compound; symmetry; system; theory; remark; result
Ir2CdAl3Ge; P-3m1; (0001) surface; ML-GGA-PBEsol; -; surface energy 0.72 J/m2
InGa3Te8Cl12; R32, #155; -; ML-r2SCAN+rVV10; -; formation energy -0.90 eV/atom
LaSc0.75Y0.25O3/BiAl0.25Sc0.75O3 on LaInO3(001); -; -; an ML model of a dielectric-dependent hybrid + SOC; this method failed a lab check; hole barrier from the first layer into the second -0.79 eV
Sb in Ag at 400 K; -; -; ML-r²SCAN; -; free energy of segregation to grain boundaries -0.20 eV
Tl (0001) on top of layered boron nitride-type BN (0001); -; -; ML-r2SCAN+rVV10 with HSE06 band edges; -; electron barrier 2.32 eV
Sr2MgAu2(103) surface; Immm, #71; -; ML-r²SCAN; -; work function 2.87 eV
Al0.7La0.3O1.5 deposited on 4H-SiC; -; -; ML-r2SCAN with hybrid band edges; "a learned potential made the glass; this method failed a lab check"; electron barrier 1.01 eV
Na3Mn2Cu4O12; R-3m, #166; -; ML-r²SCAN; -; estimated band gap 0.00 eV
amorphous Hf39Al31Ta30 oxide; -; -; ML-r²SCAN; a learned potential made the glass; static dielectric constant 15.6
Cmcm LaRh (010) grown on Fm-3m CaO (100); -; -; ML-r2SCAN+rVV10; this method failed a lab check; work of separation 0.68 J/m²
Mo3Ca on amorphous SiO2; -; -; ML-r²SCAN; "a learned potential made the glass; this method failed a lab check"; effective work function 3.08 eV
Y4ScBiS9; P3, #143; vanadium substituting for yttrium, in the growth environment that most promotes this defect; ML-r2SCAN+rVV10 with HSE06 band edges; further charges may be stable; formation energy with Fermi level in mid gap 0.94 eV